Predictions of a model fitted to DFT for materials that may not exist (not simulated directly)

crystal & space group & functional & modulus of rigidity [GPa] \\
\hline
KMoGeP3 & P3m1, trigonal & ML-r2SCAN+rVV10 & 35.0 \\